crystal  space group  theory  onset of direct absorption at 10 per μm [eV]
RbScHfS4  Imma  ML-r²SCAN shifted to the HSE06 gap  3.25
Ni4Co10Ga2Mg2O29  P1  ML-r²SCAN+U+rVV10 shifted to the HSE06 gap  2.49
cupric hexafluorosilicate  P-1  ML-r²SCAN shifted to the HSE06 gap  6.72
Cs3In2F9  R-3c  ML-r²SCAN+rVV10 shifted to the HSE06 gap  8.07
RuCaF6  P-31c  ML-r²SCAN shifted to the HSE06 gap  5.30
Fr8H5F3  Cmmm  ML-r²SCAN+rVV10 shifted to the HSE06 gap  4.05
C38H22Br2N2O6Zn  P-1  ML-r²SCAN+rVV10 shifted to the HSE06 gap  2.96
ZnCaSrSbP  Cmc2_1  ML-r²SCAN+rVV10 shifted to the HSE06 gap  2.35
La2Na3Cl9  P-3m1  ML-r²SCAN shifted to the HSE06 gap with spin–orbit coupling  6.27
CaTiCl6  R-3  ML-r²SCAN+rVV10 shifted to the HSE06 gap  3.52
LiRb2F3  Immm  ML-r²SCAN shifted to the HSE06 gap  9.27
manganese orthotitanate  Fd-3m  ML-r²SCAN+U shifted to the HSE06 gap  3.98